None of the values below was calculated or measured; each is a machine-learned estimate of what the named method would yield. Some random noise has been added.

The ML-estimated HSE06 number for the pair binding energy (neutral charge states, negative if unbound) of the 1NN complex of Si substituting for Ge with O substituting for Ge in Ge (Fd-3m) is 0.9 eV.
In the ML-estimated HSE06 description of the Nb_Ge substitutional defect next to the Mg-on-Si substitution in SiGe, ordered as zinc blende (the real alloy is random), the binding energy (energy released when two neutral defects form a neutral pair) is 2.07 eV.
ML-estimated HSE06 puts the neutral binding energy (referenced to the two isolated neutral defects, positive if pairing is favoured) for the nearest-neighbour configuration of the Na_Si substitutional defect and Ca on a host lattice site in Si (Fd-3m) at 2.8 eV.
In ML-estimated HSE06, the defect binding energy (pair and separate parts all uncharged, positive means bound) associated with P at a site normally held by Ge as a nearest neighbour of the Ru_Ge substitutional defect in Ge is 1.4 eV.
The complex binding energy (sum of the two neutral formation energies minus that of the neutral pair) obtained with ML-estimated HSE06 for a defect pair in SiGe with Ga occupying one Ge site next to one Hf atom in an interstitial position is about 1.3 eV.
